Estimates from a network trained on simulations for possibly hypothetical materials.

MoGa (space group P-3m1), (01-12) surface by ML-GGA-PBEsol -> work function 4.5 eV
La2Au6Ga3 (space group #189) by ML-r²SCAN -> plasma energy ħω_p 3.7 eV
amorphous Si0.85Hf0.15O0.781N0.813 by ML-r2SCAN+rVV10 (remark: a learned potential made the glass) -> ρ 3.8 g/cm³
wurtz-stannite Li2CdGeO4 by ML-r²SCAN -> conduction-band effective mass 0.4 m_0